Estimates for ideal, clean interfaces

Pm-3m SrMg(110) on Pnnm OsP2(001) / ML-estimated r2SCAN+rVV10 (remark: this method failed a lab check: work of separation) / ideal work of separation: 2.5 J m-2
Cd (0001) (P63/mmc)/Sr2SnS4 (100) (Ama2) interface / ML-estimated r2SCAN+rVV10 (remark: this method failed a lab check: work of separation) / ideal work of separation: 0.5 J m-2
AuZn (110) (Pm-3m)/Ru4Si3 (001) (Pnma) interface / ML-estimated r2SCAN+rVV10 / ideal work of separation: 2.9 J m-2
Ba (110)/Si3N4 (10−10) (α-silicon nitride type) / ML-estimated r2SCAN+rVV10 (remark: this method failed its lab check) / ideal work of separation: 2.5 J m-2
K (111) (Im-3m)/Bi2Te2S (0001) (R-3m) interface / ML-estimated r2SCAN+rVV10 (remark: this method failed a lab check: work of separation) / ideal work of separation: 0.9 J m-2
AlInN2 (010) (Pmc21) [wurtzite (10-10)]/Cu2MgSiSe4 (110) (Pmn21) interface / ML-estimated r2SCAN+rVV10 / ideal work of separation: 1 J m-2
TiSi2 (001) (Cmcm)/LaPd3 (110) (Pm-3m) interface / ML-estimated r2SCAN+rVV10 / ideal work of separation: 3.3 J m-2
Fm-3m ScAs(100) on P-3m1 PtSe2(0001) / ML-estimated r2SCAN+rVV10 / ideal work of separation: 0.5 J m-2
Nb (110) (Im-3m)/Re (10-11) (P63/mmc) interface / ML-estimated r2SCAN+rVV10 / ideal work of separation: 5.8 J m-2
Fm-3m HoAs(100) on P63/mmc PtSn(10-10) / ML-estimated r2SCAN+rVV10 / ideal work of separation: 1.3 J m-2
I41/amd Sn(100) on Pnma ZrPtGe(100) / ML-estimated r2SCAN+rVV10 / ideal work of separation: 2.8 J m-2
CsS (011) (Immm)/BaZnF4 (110) (Cmc21) interface / ML-estimated r2SCAN+rVV10 / ideal work of separation: 0.5 J m-2
TiPtSn (110) (F-43m)/SnSe (010) (Cmcm) interface / ML-estimated r2SCAN+rVV10 / ideal work of separation: 1.5 J m-2
YNiBi (100) (F-43m)/SrHCl (001) (P4/nmm) interface / ML-estimated r2SCAN+rVV10 / ideal work of separation: 0.4 J m-2
YGe3 (010) (Cmcm)/Ba2PdF6 (100) (Cmce) interface / ML-estimated r2SCAN+rVV10 (remark: this method failed a lab check: work of separation) / ideal work of separation: 2.5 J m-2
AlN (11-20) (P63mc)/TlF (100) (Pbcm) interface / ML-estimated r2SCAN+rVV10 / ideal work of separation: 0.6 J m-2
Co (100) (Fm-3m)/Bi2MoO6 (110) (Pca21) interface / ML-estimated r2SCAN+rVV10 (remark: this method failed a lab check: work of separation) / ideal work of separation: 1.2 J m-2
Ga(010) on SrF2(110) (fluorite structure) / ML-estimated r2SCAN+rVV10 (remark: this method failed a lab check: a work of adhesion's change between two substrates) / ideal work of separation: 0.4 J m-2
CaCd2As2 (0001) (P-3m1)/GaSb (111)A (F-43m) interface / ML-estimated r2SCAN+rVV10 / ideal work of separation: 0.7 J m-2
NbSe3 (10-1) (P21/m)/CaF2 (111) (Fm-3m) interface / ML-estimated r2SCAN+rVV10 (remark: this method failed a lab check: work of separation) / ideal work of separation: 0.2 J m-2
RbSmO2 (0001) (R-3m)/GdVO4 (100) (I41/amd) interface / ML-estimated r2SCAN+rVV10 / ideal work of separation: 0.5 J m-2
Pt3Sn(111) on CoSi(001) (FeSi structure) / ML-estimated r2SCAN+rVV10 (remark: this method has passed no lab check, and failed one on pairs that react) / ideal work of separation: 3.3 J m-2
Ti2GaN (0001) (P63/mmc)/W (100) (Im-3m) interface / ML-estimated r2SCAN+rVV10 / ideal work of separation: 5 J m-2
Al (111)/ruthenium diboride-structured OsB2 (210) / ML-estimated r2SCAN+rVV10 (remark: this method has passed no lab check, and failed one on pairs that react) / ideal work of separation: 2.6 J m-2